A fitted model's guesses (not simulated directly)

When AgCa₂GaSe₄ (No. 6) is calculated with ML-r2SCAN, the compressional wave velocity is 3.8 km/s.
We ran ML-r2SCAN+rVV10 on RbLiPaS₃ (No. 63) and found that its compressional wave velocity is 3.7 km/s.
When Ca₃Zn₄In₂ (No. 12) is calculated with ML-r2SCAN, the compressional wave velocity is 4.2 km/s.
When sodium antimony disulfide (No. 15) is calculated with ML-r2SCAN, the compressional wave velocity is 3.6 km/s.
When YRuIn₂ (No. 63) is calculated with ML-r2SCAN, the compressional wave velocity is 4.1 km/s.
We ran ML-r2SCAN on AgZn₅S₆ (No. 12) and found that its compressional wave velocity is 5.1 km/s.
We ran ML-r2SCAN+rVV10 on Hg₃H₂As₂O₈ (No. 15) and found that its compressional wave velocity is 3.1 km/s.
We ran ML-r2SCAN on Sr7YNi8Pd8 (Pmm2) and found that its compressional wave velocity is 4.0 km/s.
We ran ML-r2SCAN+U on Ba2La2RaTe2O12 (R-3) and found that its compressional wave velocity is 5.0 km/s.
We ran ML-r2SCAN on CuSr₂Mg (No. 139) and found that its compressional wave velocity is 3.4 km/s.
When MgTa₂GaPt₁₂ (No. 191) is calculated with ML-r2SCAN, the compressional wave velocity is 4.5 km/s.
When Nb₂CrTe₅ (No. 129) is calculated with ML-r2SCAN+rVV10, the compressional wave velocity is 3.1 km/s.